# Estimates from a network trained on simulations for known or invented materials (not simulated directly)

ML-r²SCAN gives disodium sulfite in P$\bar{3}$ a static dielectric constant of 7. ML-r²SCAN+rVV10 gives ZnIn$_{3}$SbTe$_{4}$ in C2/m a static dielectric constant of 13. ML-r²SCANh gives Mg$_{3}$SeO$_{2}$ in Cc a static dielectric constant of 7. ML-r²SCAN predicts that GdLuSnS$_{5}$ in Pbam has a static dielectric constant of 18. ML-r²SCAN predicts that Rb$_{2}$PbO$_{3}$ in Cmc2$_{1}$ has a static dielectric constant of 10. ML-r²SCAN predicts that Sr$_{3}$FeSb$_{3}$O$_{12}$ in P1 has a static dielectric constant of 15. ML-r²SCAN gives Na$_{4}$Al$_{3}$Si$_{3}$O$_{12}$F in P$\bar{4}$3n a static dielectric constant of 4.5. ML-r²SCAN+U+rVV10 and HSE06 gives Mg(H2SO4)2(HSO4)2 in P21/c a static dielectric constant of 4.8. ML-r²SCAN and r²SCAN+rVV10 predicts that BaSnTe$_{2}$ in R$\bar{3}$m has a static dielectric constant of 66. ML-r²SCANh predicts that Ca$_{4}$SiP$_{4}$ in P$\bar{4}$3n has a static dielectric constant of 15. ML-r²SCANh gives ScLiTe$_{2}$ in P$\bar{4}$2$_{1}$m a static dielectric constant of 22. ML-r²SCAN predicts that Cs3Li3ZrB9Se18 in P21/c has a static dielectric constant of 7. ML-HSE06 predicts that AsIO$_{5}$ in Cc has a static dielectric constant of 14. ML-r²SCAN0 gives HfSc$_{2}$PtO$_{7}$ in R3m a static dielectric constant of 16. ML-r²SCAN predicts that DyTiTaO$_{6}$ in P1 has a static dielectric constant of 23. ML-r²SCAN+U and HSE06 predicts that Ba$_{3}$V$_{4}$(PO$_{4}$)$_{6}$ in P2$_{1}$ has a static dielectric constant of 10.